Within ML-r2SCAN+rVV10, amorphous Al88Ca12 oxynitride with 76% N (remark: a learned potential made the glass) is found to have a formation energy of -1.78 eV/atom.
amorphous Te70Ta25Fe5 oxide was studied in ML-r2SCAN+rVV10 (remark: a learned potential made the glass), where its formation energy equals -1.68 eV/atom.
a-Hf₁₉.₃Zr₉.₂Y₃.₄Si₂O₆₆.₁ was studied in ML-r2SCAN+rVV10 (remark: a learned potential made the glass), where its formation energy equals -3.69 eV/atom.
Within ML-r2SCAN+rVV10, a-Si₂₈.₁Mg₅.₃Zr₁.₈O₆₄.₉ (remark: a learned potential made the glass) is found to have a formation energy of -2.99 eV/atom.
Within ML-r2SCAN+rVV10, a-SiB₁.₅C₃.₀₇₁N₁.₅₇₁ (ρ = 2.681 g/cm³) (remark: a learned potential made the glass) is found to have a formation energy of -0.10 eV/atom.
Within ML-r2SCAN+rVV10, amorphous As90Y10 oxide (remark: a learned potential made the glass) is found to have a formation energy of -1.68 eV/atom.
Within ML-r2SCAN+rVV10, amorphous Zr26Te74 (remark: a learned potential made the glass) is found to have a formation energy of -0.44 eV/atom.
amorphous Si49B28Al18Na5 oxide was studied in ML-r2SCAN+rVV10 (remark: a learned potential made the glass), where its formation energy equals -2.86 eV/atom.